Machine-learning estimates, not calculations

| crystal | method | remark | work of separation [J/m²] |
|---|---|---|---|
| hexagonal yttrium diboride (10$\bar{1}$1) grown on C49 zirconium disilicide (001) | estimated r2SCAN+rVV10 | - | 2.06 |
| I4/mcm CoSn2(101) on Fm-3m VH2(111) | estimated r2SCAN+rVV10 | - | 1.41 |
| I4/mmm TiGa3(112) on Pnna GeAsSe(001) | estimated r2SCAN+rVV10 | this method failed a lab check: work of separation | 0.82 |
| orthorhombic perovskite SrNbO$_{3}$ (010) grown on cubic calcium (110) | estimated r2SCAN+rVV10 | - | 1.79 |
| Im-3m Nb(111) on R-3m Ba2PCl(01-12) | estimated r2SCAN+rVV10 | this method failed a lab check: work of separation | 1.16 |
| cubic barium zirconate (100) grown on orthorhombic strontium stannate (010) | estimated r2SCAN+rVV10 | - | 2.75 |
| hexagonal hafnium diboride (10$\bar{1}$1) grown on cubic iron rhodium (100) | estimated r2SCAN+rVV10 | - | 5.18 |
| orthorhombic YGe (010) grown on bcc chromium (100) | estimated r2SCAN+rVV10 | - | 2.27 |